Surrogate-model predictions

Calculations on Ca at a Hf site next to a Cr atom at an interstitial site in m-HfO2 with estimated HSE06 yield a binding energy (positive if they attract) (Fermi level at the host's own trapped hole's level) of 0.39 eV.